Crystal; Symmetry; Case; Method; Remark; Result
Ti₂NbMo; #47; -; ML-DFT (r2SCAN); -; energy of formation 0.00 eV per atom
AcBiO₃; #14; -; ML-DFT (r2SCAN); -; mean lattice thermal conductivity with one isotope of each element at 300 K by the Boltzmann equation in r2SCAN 1.91 W/(m K)
a-La–Ge–Se (36 at.% La, 14 at.% Ge and 50 at.% Se); -; -; ML-r2SCAN+D3; a learned potential made the glass; formation energy -1.53 eV/atom
WSe₂; #194; F_Se defect; an ML model of the study of a defect (r2SCAN+rVV10, against HSE06's band edges); further charges may be stable; defect's formation energy in mid-gap, under the growth that favours it 1.92 eV
Zr₂Pd (103) surface; #139; -; ML-DFT (r2SCAN); -; work function 3.91 eV
BiNiSe; F-43m; -; ML-r2SCAN+rVV10; -; plasma frequency 4.25 eV
amorphous Ge32Si3Se65; -; -; ML-hybrid DFT (HSE06); a learned potential made the glass; predicted gap without tail states 2.18 eV
Al(ClO3)(SO3); P3; (0001) surface; ML-r2SCAN+U; -; surface energy 0.18 J/m²
Mg₃V₇Fe₂Te₁₂Se₄; #12; -; ML-DFT (r2SCAN); -; bulk modulus 54 GPa
Sc₂S₂ClBr; #25; -; ML-hybrid DFT (HSE06); -; predicted band gap 3.09 eV
Zr₇SnO₁₆; #217; -; ML-DFT (r2SCAN); without LO-TO splitting; top optical phonon 719 cm⁻¹
amorphous Ta67Ti26Sc7 oxide; -; -; ML-DFT (r2SCAN); a learned potential made the glass; static dielectric constant 21.0